Machine-learning estimates, not calculations

ML-predicted r2SCAN+rVV10 gives hexagonal MnBi (10-10)/tetragonal FePt (101) a work of separation of 2.19 J/m².
ML-predicted r2SCAN+rVV10 gives hexagonal Dy (10-10)/trigonal BaMg2Sb2 (10-11) (remark: this method failed a lab check: work of separation) a work of separation of 1.16 J/m².
ML-predicted r2SCAN+rVV10 gives P4/mmm FePt(001) on Fm-3m CoSi2(110) a work of separation of 4.34 J/m².
ML-predicted r2SCAN+rVV10 gives pyrite-type PdSb2 (110)/tetragonal PdS (101) (remark: this method failed a lab check: work of separation) a work of separation of 1.84 J/m².
ML-predicted r2SCAN+rVV10 gives P6/mmm TiB2(10-11) on P63mc CdSe(0001)B (remark: this method failed a lab check: work of separation) a work of separation of 1.61 J/m².
ML-predicted r2SCAN+rVV10 predicts that cubic CaS (100)/hexagonal CuScO2 (11-20) has a work of separation of 1.1 J/m².
ML-predicted r2SCAN+rVV10 gives tetragonal BaWO4 (001)/PbFCl-type LaSF (001) a work of separation of 1.1 J/m².
ML-predicted r2SCAN+rVV10 predicts that cubic MgPd (111)/cubic Fe3O4 (111) has a work of separation of 2.11 J/m².